README: all listed values are machine-learned estimates of what the stated method would give and should not be cited as calculations or measurements. Some random noise has been added.

Here the dopant segregation energy (positive if the dopant prefers the semiconductor interior to every interface site) for Na on Si(110) with Ru at an interstitial site at the interface (remark: an idealized interface) is given by surrogate r2SCAN as -1.8 eV.
Question: For the amorphous Sc0.6La0.4O1.5/Si(001) heterointerface hosting the Sc interstitial (remark: an idealized interface; a learned potential made the glass), what is the segregation energy (negative when the best interface site is more stable than a site inside the semiconductor) in surrogate r2SCAN? Answer: -5.1 eV.
For an interface between Nb3Ge and Ge(110) containing S at an interstitial site (remark: an idealized interface), surrogate r2SCAN gives the segregation energy (negative when the best interface site is more stable than a site inside the semiconductor) as about -1.88 eV.
What does surrogate r2SCAN+rVV10 give for the relaxed separation work (lower of the values for leaving the impurity on the film or on the substrate) of the Tl(0001)-on-ζ-Fe2N-type Mo2C(110) interface carrying 3.3 atoms of Cl per square nanometre (remark: this method has passed no lab check, and failed one on pairs that react)? 0.9 J/m2.
Next is Sb(0001) on AlN(11-20) (wurtzite structure) with a sheet density of 7.5e14 Cl atoms per cm² where the two meet (remark: not checked against measurements), where surrogate r2SCAN puts the work of separation at 0.29 J/m².
